Within ML-r²SCAN, a Bi$_{3}$Ba/a-Al$_{2}$O$_{3}$ gate stack, with 4.5 O/nm² at the interface (remark: a learned potential made the glass) is found to have an ideal work of separation with unrelaxed surfaces of 2.10 J/m². a ZnHg$_{8}$Cu$_{7}$O$_{16}$(120) slab in C2/m was studied in ML-r²SCAN, where its E$_{vac}$ − E$_{VBM}$ equals 5.26 eV. Chlorine replacing sulfur in Be$_{2}$TeS in I-42d was studied in ML-HSE06 (remark: further charges may be stable), where its acceptor ionization energy (0/1-) equals 2.98 eV. Within ML-r²SCAN, the Cu–B exchange defect in CuAl$_{2}$SiBS$_{7}$ in P3$_{1}$ (charge: 0) is found to have a formation energy of a pair of neighbouring anti-site defects of 1.21 eV. Within ML-r2SCAN with HSE06 band edges, a tellurium antisite on the bismuth site in silver bismuth ditelluride in R-3m (at the defect's most favorable μ limit) (remark: further charges may be stable) is found to have a ΔH$_{f}$ (E$_{F}$ = E$_{VBM}$ + E$_{g}$/2) of 0.80 eV. Within ML-r²SCAN, Mo$_{2}$TiRh$_{3}$ in P4/mmm is found to have a shear elastic modulus of 119 GPa. amorphous (SiO$_{2}$)$_{0.537}$(Al$_{2}$O$_{3}$)$_{0.137}$(Y$_{2}$O$_{3}$)$_{0.112}$(HfO$_{2}$)$_{0.212}$ was studied in ML-r²SCAN (remark: a learned potential made the glass), where its static dielectric constant equals 9.1. Within ML-r2SCAN+rVV10, CuAu (101)/HfS$_{2}$ (0001) (remark: this method failed a lab check) is found to have a work of separation W$_{sep}$ of 0.67 J/m².